{"compound": "CuSe2 on InAs(110)", "method": "ML-r2SCAN", "γ_int [J/m2]": 0.19}
{"compound": "Mo2N/N-terminated diamond (111) Schottky junction", "method": "ML-r2SCAN", "γ_int [J/m2]": 3.87}
{"compound": "K on Ge(111)", "method": "ML-r2SCAN", "γ_int [J/m2]": -0.02}
{"compound": "In on BAs(110)", "method": "ML-r2SCAN", "γ_int [J/m2]": 0.80}
{"compound": "Tm/ZnO (0001) Schottky junction", "method": "ML-r2SCAN", "γ_int [J/m2]": -7.10}
{"compound": "NbZn3/ZnO (000-1) Schottky junction", "method": "ML-r2SCAN", "γ_int [J/m2]": 0.97}
{"compound": "TaAl3/ZnO (10-10) Schottky junction", "method": "ML-r2SCAN", "γ_int [J/m2]": -2.17}
{"compound": "LuSi on GaSb(001)", "method": "ML-r2SCAN", "γ_int [J/m2]": 0.39}
{"compound": "PtSi/Ga2AsSb (110) Schottky junction", "method": "ML-r2SCAN", "γ_int [J/m2]": 0.48}
{"compound": "Nb3In/GaN (10-10) Schottky junction", "method": "ML-r2SCAN", "γ_int [J/m2]": 1.00}
{"compound": "ScNi2Ga/GaN (10-10) Schottky junction", "method": "ML-r2SCAN", "γ_int [J/m2]": 0.27}
{"compound": "TiCu/Si (111) Schottky junction, with segregated Ge", "method": "ML-r2SCAN", "γ_int [J/m2]": -0.26}